Surrogate-model predictions

Crystal & Symmetry & Case & Theory & Result \\
\hline
ZrSiO4 & - & interstitial Lu atom, q = +3, zircon-type & ML-r2SCAN & migration barrier 0.62 eV \\
La2O3 & - & As(i)^+1, hexagonal & ML-predicted r2SCAN & diffusion barrier 1.11 eV \\
3C-SiC & - & Fe on interstitial sites carrying total charge +1 & surrogate r2SCAN & diffusion barrier 2.52 eV \\
In2O3 & - & +3 state of P in interstitial configuration, bixbyite & estimated HSE06 & rate-limiting migration barrier 1.61 eV \\
zinc-blende ZnS & - & Mo on the Zn site paired with a Zn vacancy with charge -1 & ML-estimated HSE06 & rate-limiting migration barrier 1.82 eV \\
ZrO2 & P42/nmc & +2 state of the interstitial Co atom, tetragonal & ML-estimated r2SCAN & migration barrier 2.22 eV \\
diamond & - & Fe interstitial, q = +2 & surrogate r2SCAN & diffusion barrier 1.96 eV \\
HfO2 & Pca21 & Be substituting Hf and migrating via a Hf vacancy in charge state -6, polar orthorhombic & surrogate r2SCAN & energy barrier for diffusion (excluding formation) 1.91 eV \\
InP & F-43m & N migration by the interstitial mechanism, zinc-blende, charge -1 & ML-estimated r2SCAN & migration barrier 1.59 eV \\
Al2O3 & R-3c & P interstitial [+3], corundum & ML-estimated r2SCAN & migration energy 2.81 eV \\
AlAs & F-43m & migration of interstitial Re, zinc-blende, charge 0 & ML-predicted r2SCAN & diffusion barrier 1.19 eV \\
MoS2 & P63/mmc & interstitial nickel diffusion, bulk 2H, charge +1 & estimated r2SCAN & activation energy for migration 0.67 eV \\
GaAs & F-43m & vanadium migration by the interstitial mechanism, zinc-blende, charge +1 & surrogate r²SCAN & migration barrier 1.02 eV \\
GaP & F-43m & migration of interstitial Mo, zinc-blende, charge 0 & estimated r2SCAN & long-range migration barrier 1.12 eV \\
Si & Fd-3m & Zn(Si) diffusing via V(Si) [-4], diamond-cubic & ML-r2SCAN & migration barrier 1.72 eV \\
Sc2O3 & - & Ca in interstitial configuration carrying total charge +2, bixbyite & estimated HSE06 & long-range migration barrier 1.79 eV \\
rutile SnO2 & - & C atom at an interstitial site carrying total charge +2 & surrogate r2SCAN & rate-limiting migration barrier 1.4 eV \\
YF3 & Pnma & Cd migration by the interstitial mechanism, orthorhombic, charge 0 & ML-estimated r2SCAN & migration barrier 0.61 eV \\
zinc-blende BAs & - & interstitially diffusing Mo in the 0 charge state & surrogate r2SCAN & migration barrier 2.67 eV \\
TaN & P-6m2 & substitutional O on the Ta sublattice diffusing with a Ta vacancy, WC-type & surrogate r2SCAN & migration barrier 3.86 eV \\
litharge-type SnO & - & As interstitial with charge -1 & estimated r2SCAN & diffusion barrier 0.91 eV \\
CdTe & F-43m & germanium hopping via vacancies, zinc-blende, on Cd's site, paired with a vacancy of Cd, charge 0 & surrogate r2SCAN & activation energy for migration 1.74 eV \\
Y2O3 & - & Cu atom at an interstitial site carrying total charge 0, bixbyite & ML-estimated HSE06 & activation energy for migration 0.77 eV \\
fcc Al & - & interstitially diffusing O & estimated r2SCAN & migration barrier 0.74 eV \\